# ML estimates for known or invented materials (not simulated directly)

| Compound | Theory | Remark | Static dielectric constant ε0 |
|---|---|---|---|
| Y2O3/Al2O3-doped HfO2 glass (9.4 mol% Y2O3 and 7.6 mol% Al2O3) | ML-r2SCAN | a learned potential made the glass | 18.0 |
| In58S21Ag13Si8 glass | ML-r2SCAN | a learned potential made the glass | 25.9 |
| Ca0.48Si0.46Al0.06O0.68N0.54 glass | ML-r2SCAN | a learned potential made the glass | 11.3 |
| amorphous Si93Zn7 oxynitride with 19% N | ML-r2SCAN | a learned potential made the glass | 4.99 |